Estimates, from a fitted model

Columns: ML-estimated elastic constant C12 [GPa]; ML-estimated formation enthalpy [eV atom⁻¹]; ML-estimated thermal conductivity [W m⁻¹ K⁻¹]; ML-estimated rigidity modulus [GPa]; ML-estimated atomic volume [Å³]
Cs<sub>2</sub>PdPtBr<sub>8</sub>: 10 -0.99 0.57 6.0 33.4